Within ML-r²SCAN+rVV10 with HSE06 band edges, I4/mmm TiAl3(101) on R-3c Al2O3(01-12) (remark: this method failed a lab check) is found to have a Schottky barrier to the conduction band of 3.3 eV.
Within ML-r²SCAN+rVV10 with HSE06 band edges, a Nb$_{4}$AlC$_{3}$(0001)/NaTmS$_{2}$(0001) stack (remark: this method failed a lab check; 4f levels left out) is found to have a Schottky barrier to the conduction band of 2.5 eV.
Within ML-r²SCAN+rVV10 with HSE06 band edges, an AlB2-type YSi$_{2}$(11$\bar{2}$0)/RuSi(100) stack (remark: this method failed a lab check) is found to have a Schottky barrier to the conduction band of 0.4 eV.
a CaAg(010)/MgWO$_{4}$(010) stack was studied in ML-r²SCAN+rVV10 with HSE06 band edges (remark: this method failed a lab check), where its Schottky barrier to the conduction band equals 0.3 eV.
Within ML-r²SCAN+rVV10 with HSE06 band edges, a TaB$_{2}$(10$\bar{1}$1)/Mg$_{2}$Si(111) stack (remark: this method failed a lab check) is found to have a Schottky barrier to the conduction band of 0.0 eV.
an Ir$_{2}$Si(010)/La$_{2}$O$_{2}$Te(103) stack was studied in ML-r²SCAN+rVV10 with HSE06 band edges (remark: this method failed a lab check), where its Schottky barrier to the conduction band equals 1.6 eV.
Within ML-r²SCAN+rVV10 with HSE06 band edges, Pm-3m ScAl3(100) on Fd-3m C(100) (remark: this method failed a lab check) is found to have a Schottky barrier to the conduction band of 4.3 eV.
Within ML-r²SCAN+rVV10 with HSE06 band edges, a ThTe(110)/Ba$_{2}$TiSi$_{2}$O$_{8}$(100) stack (remark: this method failed a lab check) is found to have a Schottky barrier to the conduction band of 0.8 eV.
Within ML-r²SCAN+rVV10 with HSE06 band edges, a PrH$_{2}$(111)/ZnSe(100) stack, fit 2 (remark: this method failed a lab check; 4f levels left out) is found to have a Schottky barrier to the conduction band of 0.6 eV.
Within ML-r²SCAN+rVV10 with HSE06 band edges, a TaO$_{2}$(100)/CaCd$_{2}$As$_{2}$(0001) stack (remark: this method failed a lab check) is found to have a Schottky barrier to the conduction band of 0.8 eV.
a Mo$_{3}$B$_{2}$(110)/AlSb(111)B stack was studied in ML-r²SCAN+rVV10 with HSE06 band edges (remark: this method failed a lab check), where its Schottky barrier to the conduction band equals 1.1 eV.
a LaRh$_{2}$(110)/GeAsSe(001) stack was studied in ML-r²SCAN+rVV10 with HSE06 band edges (remark: this method failed a lab check), where its Schottky barrier to the conduction band equals 1.2 eV.
a FeRh(110)/SrTiO$_{3}$(110) stack was studied in ML-r²SCAN+rVV10 with HSE06 band edges (remark: this method failed a lab check), where its Schottky barrier to the conduction band equals 0.2 eV.
Within ML-r²SCAN+rVV10 with HSE06 band edges, a Ni$_{3}$P(110)/In$_{2}$O$_{3}$(100) stack (remark: this method failed a lab check) is found to have a Schottky barrier to the conduction band of 0.0 eV.
P63/mmc Mg(10-11) on P63/mmc SrCuAs(0001) was studied in ML-r²SCAN+rVV10 with HSE06 band edges (remark: this method failed a lab check), where its Schottky barrier to the conduction band equals 0.8 eV.
Within ML-r²SCAN+rVV10 with HSE06 band edges, a Fe$_{3}$O$_{4}$(100)/Ca$_{2}$SnO$_{4}$(010) stack (remark: this method failed a lab check) is found to have a Schottky barrier to the conduction band of 1.1 eV.